A fitted model's guesses for possibly hypothetical materials (not first-principles results).

We ran ML-r2SCAN+rVV10 on amorphous Mo40In26Zn22Sn12 oxide (remark: a learned potential made the glass) and found that its ΔE_form is -2.02 eV per atom.